Estimated by a model fitted to DFT

| compound | method | work per unit area to separate the interface into two free surfaces [J/m2] |
|---|---|---|
| cubic Sr3SnO(110)/cubic Li(110) | ML-r2SCAN+rVV10 | 0.88 |